Formula & Space group & Method & Shear modulus [GPa] \\
\hline
CuO$_4$SbTi & #160 & ML-DFT-r2SCAN & 27 \\
Fe$_8$HfNb$_2$Zr & #41 & ML-DFT-r2SCAN & 87 \\
LaB2O4Cl & P-1 & ML-DFT-r2SCAN & 39 \\
Ni2GaAl & P63/m & ML-DFT-r2SCAN & 72 \\
Ra4MnTiO8 & Cmmm & ML-r²SCAN+U & 48 \\
As$_6$Fe$_7$I$_{20}$La$_4$ & #8 & ML-r²SCAN+rVV10 & 11 \\
In$_2$Pd$_8$S & #123 & ML-DFT-r2SCAN & 52 \\
Mg2MnPd6 & P42/mnm & ML-DFT-PBEsol & 53 \\
H$_{10}$C$_7$SN$_3$O$_5$ & #2 & ML-r²SCAN+rVV10 & 8 \\
GeIn$_7$O$_8$Pt & #216 & ML-DFT-r2SCAN & 48 \\
Ti2Zn3Ga3Fe2Si2 & Pmma & ML-DFT-r2SCAN & 80 \\
CaLaON & R3m & ML-DFT-r2SCAN & 52 \\
Be$_7$MgSe$_8$ & #36 & ML-r²SCAN+rVV10 & 46 \\
NaNiPdSb & #8 & ML-DFT-PBEsol & 28 \\
Hf4Te5 & Pmmn & ML-r²SCAN+rVV10 & 36 \\
Er3Zn6Si2 & R-3m & ML-DFT-r2SCAN & 61 \\
AsCaLiSe$_3$ & #147 & ML-r²SCAN+D3 & 13 \\
Ti$_5$WZn$_4$ & #123 & ML-DFT-r2SCAN & 58 \\
HgInNaSbTe & #156 & ML-r²SCAN+rVV10 & 13 \\
CoNbRu & #107 & ML-DFT-r2SCAN & 88 \\
Ag$_2$CdS$_4$Si & #82 & ML-r²SCAN+rVV10 & 14 \\
Rb6CrSiO8 & I41/amd & ML-DFT-r2SCAN & 15 \\
PdPt$_2$Sc$_2$Sn$_3$Sr$_2$ & #115 & ML-DFT-r2SCAN & 33 \\
Mn$_7$Ni$_2$ & #63 & ML-DFT-r2SCAN & 57 \\